Learned estimates of DFT results for materials that may not exist (not first-principles results):

RhTe2/ML ZrNCl contact
functional: ML-r²SCAN+rVV10 with HSE06 band edges
remark: this method failed a lab check
n-type SBH: 0.50 eV

monolayer PtSe2 on ZrN(100)
functional: ML-r²SCAN+rVV10 with HSE06 band edges
remark: this method failed a lab check
n-type SBH: 0.67 eV

Mo(111)/ML GaS contact
functional: ML-r²SCAN+rVV10 with HSE06 band edges
remark: this method failed a lab check
n-type SBH: 1.00 eV

VS2/ML MoSi2N4 contact
functional: ML-r²SCAN+rVV10 with HSE06 band edges
remark: this method failed a lab check
n-type SBH: 1.86 eV

monolayer GaS on As(0001)
functional: ML-r²SCAN+rVV10 with HSE06 band edges
remark: this method failed a lab check
n-type SBH: 0.76 eV

monolayer GaSe on W(110)
functional: ML-r²SCAN+rVV10 with HSE06 band edges
remark: this method failed a lab check
n-type SBH: 1.14 eV

IrO2(110)/ML antimonene contact
functional: ML-r²SCAN+rVV10 with HSE06 band edges
remark: this method failed a lab check
n-type SBH: 0.81 eV

Ru(10-10)/ML GaSe contact
functional: ML-r²SCAN+rVV10 with HSE06 band edges
remark: this method failed a lab check
n-type SBH: 0.97 eV

monolayer BiOI on Ga(010)
functional: ML-r²SCAN+rVV10 with HSE06 band edges
remark: this method failed a lab check
n-type SBH: -0.36 eV

In(101)/ML WSSe (S side down) contact
functional: ML-r²SCAN+rVV10 with HSE06 band edges
remark: this method failed a lab check
n-type SBH: 0.25 eV

VS2/ML GaS contact
functional: ML-r²SCAN+rVV10 with HSE06 band edges
remark: this method failed a lab check
n-type SBH: 1.96 eV

CoSi2(111)/ML α-In2Se3 (octahedral In down) contact
functional: ML-r²SCAN+rVV10 with HSE06 band edges
remark: this method failed a lab check
n-type SBH: -0.38 eV

Mo(111)/ML SnSe contact
functional: ML-r²SCAN+rVV10 with HSE06 band edges
remark: this method failed a lab check
n-type SBH: 0.62 eV

Ag(100)/ML GeS contact
functional: ML-r²SCAN+rVV10 with HSE06 band edges
remark: this method failed a lab check
n-type SBH: 0.78 eV

Sb(01-12)/ML BiOCl contact
functional: ML-r²SCAN+rVV10 with HSE06 band edges
remark: this method failed a lab check
n-type SBH: -0.17 eV

monolayer MoSi2N4 on Pb(110)
functional: ML-r²SCAN+rVV10 with HSE06 band edges
remark: this method failed a lab check
n-type SBH: 0.12 eV

Mo(111)/ML WS2 contact
functional: ML-r²SCAN+rVV10 with HSE06 band edges
remark: this method failed a lab check
n-type SBH: 0.67 eV

RuO2(110)/ML GaTe contact
functional: ML-r²SCAN+rVV10 with HSE06 band edges
remark: this method failed a lab check
n-type SBH: 1.40 eV

As(01-12)/ML MoS2 contact
functional: ML-r²SCAN+rVV10 with HSE06 band edges
remark: this method failed a lab check
n-type SBH: 0.40 eV

monolayer ZrS3 on Cu(110)
functional: ML-r²SCAN+rVV10 with HSE06 band edges
remark: this method failed a lab check
n-type SBH: 0.22 eV

CoSi2(111)/ML PtS2 contact
functional: ML-r²SCAN+rVV10 with HSE06 band edges
remark: this method failed a lab check
n-type SBH: 1.02 eV

monolayer MoS2 on Cu(111)
functional: ML-r²SCAN+rVV10 with HSE06 band edges
remark: this method failed a lab check
n-type SBH: 0.50 eV

WSi2(110)/ML MoSe2 contact
functional: ML-r²SCAN+rVV10 with HSE06 band edges
remark: this method failed a lab check
n-type SBH: 0.60 eV

Ag(111)/ML PtSe2 contact
functional: ML-r²SCAN+rVV10 with HSE06 band edges
remark: this method failed a lab check
n-type SBH: 0.73 eV

monolayer α-In2Se3 (tetrahedral In down) on W(110)
functional: ML-r²SCAN+rVV10 with HSE06 band edges
remark: this method failed a lab check
n-type SBH: 0.49 eV

monolayer PdSe2 on Sn(100)
functional: ML-r²SCAN+rVV10 with HSE06 band edges
remark: this method failed a lab check
n-type SBH: 0.69 eV

HfTe2/ML SnSe2 contact
functional: ML-r²SCAN+rVV10 with HSE06 band edges
remark: this method failed a lab check
n-type SBH: 0.21 eV

monolayer BiOBr on NiTe2
functional: ML-r²SCAN+rVV10 with HSE06 band edges
remark: this method failed a lab check
n-type SBH: -0.15 eV

monolayer PbI2 on Re(0001)
functional: ML-r²SCAN+rVV10 with HSE06 band edges
remark: this method failed a lab check
n-type SBH: -0.09 eV

Cd(10-10)/ML ZrNCl contact
functional: ML-r²SCAN+rVV10 with HSE06 band edges
remark: this method failed a lab check
n-type SBH: 0.16 eV

monolayer MoTe2 on Zn(0001)
functional: ML-r²SCAN+rVV10 with HSE06 band edges
remark: this method failed a lab check
n-type SBH: 0.49 eV

Sb(01-12)/ML WSe2 contact
functional: ML-r²SCAN+rVV10 with HSE06 band edges
remark: this method failed a lab check
n-type SBH: 0.75 eV